Caption: K0.01Li0.99F unit cell. ML-estimated index of refraction: 1.4.